compound & symmetry & case & theory & remark & result \\
\hline
monoclinic Al3Fe30Ni3O41 & C2/c, No. 15 & - & ML-r2SCAN+U & - & shear modulus G 70 GPa \\
2L-TaOsSe4 & - & - & ML-r2SCAN+rVV10 & this method failed a lab check & reversible work of separation per unit interface area 0.356 J m-2 \\
hexagonal W3MoSe4S4 & P-6m2, No. 187 & - & ML-r2SCAN+rVV10 & without LO-TO splitting & highest-frequency Γ mode without LO–TO splitting 441 cm^-1 \\
a-SiAsTeSe (atomic ratio Si:As:Te:Se = 9:17:20:54) & - & - & an ML model of a learned potential & - & mass density ρm 4.28 g/cc \\
hexagonal Ru (ruthenium metal) & P63/mmc, No. 194 & dilute Zr solute & ML-r²SCAN & - & heat of solution with respect to the pure elemental solute -0.27 eV \\
orthorhombic LaYAu2 & Amm2, No. 38 & - & ML-r²SCAN & - & intraband plasma frequency 3.68 eV \\
monoclinic Ba2SnTe2S2 & P21/m, No. 11 & (0 0 1) facet, from the bulk band edges & ML-HSE06 & - & VBM depth below vacuum 3.91 eV \\
Sr2Bi6O8S3 & P-4m2 & (001) surface & ML-r2SCAN+rVV10 & - & surface formation energy 0.49 J m-2 \\
monoclinic C15H7O3Te2 & P21/m, No. 11 & - & ML-r2SCAN+rVV10 & - & CBM effective mass 2.35 m_e \\
monoclinic AgCuOS & P21/m, No. 11 & (0 1 7) facet & ML-r²SCAN & - & surface formation energy 0.41 J m-2 \\
orthorhombic MnFe2Sn2 & Pmma, No. 51 & (1 0 0) facet & ML-r²SCAN & - & surface formation energy 1.14 J m-2 \\
tetragonal Ba6TeBr2N4 & I-42d, No. 122 & Va_{N} & ML-DD-RSH-CAM & further charges may be stable & (+/0) CTL above the VBM 1.58 eV \\
monoclinic Li4Ca2ThAs4 & Cm, No. 8 & (0 0 1) facet & ML-r²SCAN & - & VBM depth below vacuum 3.19 eV \\
a-B–Y–O (23.2 at.% B, 16.8 at.% Y and 60 at.% O) & - & - & ML-r2SCAN+rVV10 & a learned potential made the glass & Young's modulus 86 GPa \\
amorphous Lu2O3/InGaAs2 interface & - & - & ML-r2SCAN with hybrid band edges & a learned potential made the glass; this method failed a lab check & CBO (Lu2O3 relative to InGaAs2) 2.55 eV \\
Cu6ZnAl & Fm-3m & - & ML-r²SCAN & - & compression modulus 149 GPa \\